orthorhombic MoSnO2F6 (space group Amm2) by ML-r2SCAN+U and HSE06 => static dielectric constant κ 6.20
triclinic U3Rb8SiF24 (space group P1) by ML-r2SCAN+U and HSE06 => static dielectric constant κ 7.8
monoclinic Ge2SiAs2 (space group C2/m) by ML-r2SCAN => static dielectric constant κ 12.4
triclinic Al7ScY8O24 (space group P-1) by ML-r2SCAN => static dielectric constant κ 18.8